A fitted model's guesses for real and hypothetical materials:

PtP2S6 [C2] / ML-r2SCAN+rVV10 and r2SCAN / largest shear d 7.1 pC/N
Y2Au2Al [C2/c] / ML-DFT-r2SCAN / longitudinal sound speed 3.85 km/s
Y2GeAt2 [No. 166] / ML-r2SCAN+rVV10 / hole mass (in the ab plane) 0.49 m_e
Ba4Mg7Au6 [C2/m] / ML-DFT-r2SCAN / Young's modulus 41.7 GPa